Estimates, from a fitted model

The room-temperature ML-estimated thermal conductivity for orthorhombic BaK₂SnS₄ (I222) is approximately 0.00492 W/(cm K).
The room-temperature ML-estimated energy of formation for NiAs₂.₆₂₈Pt₀.₂₉₂ is approximately -0.33 eV/atom.